Properties predicted by machine learning (not simulated directly)

ML-r2SCAN+rVV10 run on (100)-oriented Na1 O3 Ru1 surface in Imma, #74 finished: work function = 5.55 eV
ML-r2SCAN+U run on (110)-oriented F7 Fe1 Zr1 surface in C2/c, #15 finished: E_surf = 0.52 J m⁻²